Ru on F-terminated diamond(111) was studied in ML-r²SCAN with HSE06 band edges (remark: this method failed a lab check), where its p-type barrier height equals 4.07 eV.

Within ML-r²SCAN with HSE06 band edges, the Au2Bi/InAlAs2(001) interface (remark: this method failed a lab check) is found to have a p-type barrier height of 0.68 eV.

Within ML-r²SCAN with HSE06 band edges, the ScNiSi/GaAs(001) interface (remark: this method failed a lab check) is found to have a p-type barrier height of 0.76 eV.

Within ML-r²SCAN with HSE06 band edges, the Ni4B3/GaN(000-1) interface (remark: this method failed a lab check) is found to have a p-type barrier height of 2.56 eV.

Within ML-r²SCAN with HSE06 band edges, LaTe on AlGaAs2(001) (remark: this method failed a lab check) is found to have a p-type barrier height of 0.88 eV.

VPd2 on BeTe(001) was studied in ML-r²SCAN with HSE06 band edges (remark: this method failed a lab check), where its p-type barrier height equals 0.43 eV.

the TiGa3/GaAs(001) interface was studied in ML-r²SCAN with HSE06 band edges (remark: this method failed a lab check), where its p-type barrier height equals 0.70 eV.

Within ML-r²SCAN with HSE06 band edges, the NbPt2/ZnO(000-1) interface (remark: this method failed a lab check) is found to have a p-type barrier height of 2.20 eV.

the Ni4B3/InAs(110) interface was studied in ML-r²SCAN with HSE06 band edges (remark: this method failed a lab check), where its p-type barrier height equals 0.71 eV.

V3Ge on 4H-SiC(000-1) was studied in ML-r²SCAN with HSE06 band edges (remark: this method failed a lab check), where its p-type barrier height equals 1.81 eV.

the Sc/ZnO(0001) interface was studied in ML-r²SCAN with HSE06 band edges (remark: this method failed a lab check), where its p-type barrier height equals 2.74 eV.

Within ML-r²SCAN with HSE06 band edges, the ScRh/CdS(000-1) interface (remark: this method failed a lab check) is found to have a p-type barrier height of 1.96 eV.

the HfSi2/4H-SiC(000-1) interface was studied in ML-r²SCAN with HSE06 band edges (remark: this method failed a lab check), where its p-type barrier height equals 1.44 eV.

the Zr3Au/c-BN(001) interface was studied in ML-r²SCAN with HSE06 band edges (remark: this method failed a lab check), where its p-type barrier height equals 2.57 eV.

MoRh3 on O-terminated diamond(001) was studied in ML-r²SCAN with HSE06 band edges (remark: this method failed a lab check), where its p-type barrier height equals 2.03 eV.

the Hf2Cu/GaP(110) interface was studied in ML-r²SCAN with HSE06 band edges (remark: this method failed a lab check), where its p-type barrier height equals 1.21 eV.